Neural-network predictions for materials that may not exist (not first-principles results).

formula  symmetry  method  index of refraction
Ca3Mn3Si2O13  P1  ML-r2SCAN  2.2
La₂LuRhO₆  No. 14  ML-r2SCAN  2.3
Cd₂ZnS₃  No. 44  ML-r²SCAN, of the electrons alone, at long wavelengths  2.3
Bi4Si3O12  I-43d  ML-r2SCAN  2.0
MnCl2  P-3m1  ML-r²SCAN+U+rVV10 and HSE06  1.8
ScAl2O4Br  P4/mmm  ML-r2SCAN  1.9
LiMn2P5O16  Pc  ML-r²SCAN+U and HSE06  1.7
CaZrF₆  No. 225  ML-r²SCAN, of the electrons alone, at long wavelengths  1.37